Estimates from a network trained on simulations for real and hypothetical materials:

ML-r2SCAN+rVV10 predicts that a TlTe$_2$F$_9$(01$\bar{1}$) slab [P$\bar{1}$] has an IP of 8.0 eV. an ML model of a dielectric-dependent hybrid with spin–orbit coupling predicts that a Na$_{0.5}$K$_{0.5}$SbO$_3$/BaSnO$_3$ heterostructure, pseudomorphic on KTa$_{0.25}$Nb$_{0.75}$O$_3$(001) (remark: this method failed a lab check) has an E$_c$(second layer) - E$_c$(first layer) of 1.7 eV. ML-r2SCAN+rVV10 gives ML WSe$_2$ supported on TaS$_2$ an unrelaxed work of separation W$_{sep}$ of 0.4 J/m^2. ML-DD-RSH-CAM gives an oxygen vacancy defect in MgGa$_2$O$_4$ [Fd$\bar{3}$m] (remark: further charges may be stable) a charge-state transition level (+/0) referenced to the VBM of 4.7 eV.